# Properties predicted by machine learning for materials that may not exist (not calculations)

- Sr3TaON3 (space group R3m): ML-r2SCAN, of the electrons alone, at long wavelengths optical birefringence 0.045
- Bi2 Ca1 F12 (space group P1̄, triclinic): ML-HSE06 optical birefringence 0.014
- O3 Tb1 V1 (space group Pnma, orthorhombic): ML-r2SCANh, of the electrons alone, at long wavelengths optical birefringence 0.058
- SrZnBe2(BO3)2F2 (space group P-3): ML-HSE06, of the electrons alone, at long wavelengths optical birefringence 0.071